| compound | symmetry | functional | imaginary part of the dielectric constant at a wavelength of 633 nm |
|---|---|---|---|
| TiCrAgIn | No. 216 | ML-r2SCAN | 17.8 |
| calcium diantimonide | No. 11 | ML-r2SCAN+rVV10 | 22.9 |
| Rh2NbGa | No. 123 | ML-r2SCAN | 28.6 |
| NbSi8Ni6PS4 | I4/mmm | ML-r2SCAN | 16.2 |